Estimates from a network trained on simulations for materials that may not exist (not simulated directly)

amorphous Si49B18H33 at 2.081 g/cm³ by ML-r2SCAN meta-GGA (remark: a learned potential made the glass) => static dielectric constant 13.8
amorphous Zn67Sc29Ta4 oxide by ML-r2SCAN meta-GGA (remark: a learned potential made the glass) => static dielectric constant 16.0